Estimates, from a fitted model

ML-estimated E_g [eV]
MnSrAsF | 1.4
SnH5S2CO3 | 3.5
Zr1.86S3TeNi | 0.44
BaC0.95Cl0.05N2 | 3.8
cubic Cs2AgBiBr1.4I4.6 (space group Fm-3m) | 2.0
BaNaLaGe3S9 (space group P212121) | 2.9
AgBi(AsS3)2 | 1.4
FeLiCO4 | 2.6
AsBrPt3Se4 | 1.4
Cs2Rb3AsWS8 | 2.3
Mg12P3N5 | 1.7
CaV4O11 | 2.0
CrGeSe3 | 1.0
InNaGeS4 | 3.0
CuGaS0.69Se1.31 | 1.9
TeW2SO9 | 3.2